# Approximate values from a learned model for materials that may not exist (not first-principles results)

ML-r²SCAN gives the Ni4P2Sc (01-12) surface in R-3m a work function of 4.28 eV.
ML-r²SCAN gives CuF6La in P-1 (remark: without LO-TO splitting) a top optical phonon of 566 cm⁻¹.
ML-r2SCAN+rVV10 with HSE06 band edges gives R-3m NiCl2(0001)/P-3m1 La2O3(0001) a valence offset (film less substrate) of -1.90 eV.
ML-HSE06 with spin–orbit coupling predicts that the GaAs1−xSbx (x = 0.1875)/Al0.3125Ga0.6875As0.75Sb0.25 heterojunction grown on GaAs(001) (remark: this method failed a lab check) has an electron barrier from the first layer into the second of 0.30 eV.
an ML model of a dielectric-dependent hybrid with spin–orbit coupling gives the CaSnO3/Ca0.5Pb0.5Hf0.25Ge0.75O3 heterojunction grown on BaTiO3(001) (remark: this method failed a lab check) a hole barrier from the first layer into the second of -1.73 eV.
ML-HSE06 predicts that Cu2BS3 in F-43m has a predicted band gap of 0.00 eV.
ML-r2SCAN+rVV10 with HSE06 band edges gives Cmc21 Ge2ON2(010) on P63mc ZnO(10-10) a valence offset (film less substrate) of -0.24 eV.
ML-r2SCAN and r2SCAN+rVV10 gives ORaTeZn in P63mc an electronic permittivity of 5.57.
ML-r²SCAN gives Ge2LiSr in Pnma a resistivity at 300 K of 35.3 μΩ cm.
an ML model of the study of a defect (r2SCAN, against HSE06's band edges) predicts that a nitrogen-on-phosphorus substitution in ordered In0.5Al0.5P in P-4m2 (remark: further charges may be stable) has a defect's formation energy in mid-gap, under the growth that favours it of 1.76 eV.
ML-r2SCAN+rVV10 predicts that BaMgO6SrW in F-43m has a bulk modulus of 147 GPa.
an ML model of a dielectric-dependent hybrid with spin–orbit coupling predicts that Ca0.5Pb0.5ZrO3/YInO3 on KTaO3(001) (remark: this method failed a lab check) has a hole barrier from the first layer into the second of 0.91 eV.